Learned estimates of DFT results (not simulated directly):

compound  theory  result
InAs0.875Sb0.125–In0.6875Al0.3125As0.5625Sb0.4375 heterointerface, strained to GaSb (001)  ML-HSE06 + spin-orbit coupling  predicted bandgap of InAs0.875Sb0.125 0.13 eV
GaSb/CdSe0.875Te0.125 on GaSb(001)  ML-HSE06 + spin-orbit coupling  predicted bandgap of GaSb 0.6 eV
Al0.625Ga0.375As/GaAs0.125P0.875 on GaAs(001)  ML-HSE06 + spin-orbit coupling  predicted bandgap of Al0.625Ga0.375As 2.0 eV
In0.3125Ga0.6875As0.5625Sb0.4375–GaSb heterointerface, strained to InAs (001)  ML-HSE06 + spin-orbit coupling  predicted bandgap of In0.3125Ga0.6875As0.5625Sb0.4375 0.27 eV